Estimated by a model fitted to DFT

| Formula | Theory | Remark | W_sep [J/m²] |
|---|---|---|---|
| P63/mmc Cd(10-10) on Pnma SrCaSn(100) | ML-r²SCAN+rVV10 | this method failed a lab check: work of separation | 1.24 |
| YRh2(110) (Fd-3m)/ZrSi2(021) (Cmcm) | ML-r²SCAN+rVV10 | - | 3.82 |
| film of Ir(111) on rhombohedral perovskite-structured LaAlO3(10−14) | ML-r²SCAN+rVV10 | this method failed a lab check: a work of adhesion's change between two substrates | 1.45 |
| Cu(001) on NiGe(210) (MnP structure) | ML-r²SCAN+rVV10 | this method has passed no lab check, and failed one on pairs that react | 2.61 |
| ThGe(100) (Fm-3m)/TiRu(110) (Pm-3m) | ML-r²SCAN+rVV10 | - | 3.15 |
| Fm-3m NaCl(100) on Fm-3m Rb2PtCl6(110) | ML-r²SCAN+rVV10 | - | 0.14 |
| Ir(001) on MgO(110) (rock salt structure) | ML-r²SCAN+rVV10 | this method failed a lab check: a work of adhesion's change between two substrates | 2.12 |
| Pnma YCuS2(100) on P4/nmm BiOCl(001) | ML-r²SCAN+rVV10 | - | 0.41 |